Surrogate-model predictions

Task: estimate the surrogate r²SCAN+rVV10 result for a zirconium nitride (100) [Fm-3m]/erbium arsenide (100) [Fm-3m] junction.
Answer: interfacial work of separation 1.37 J m⁻²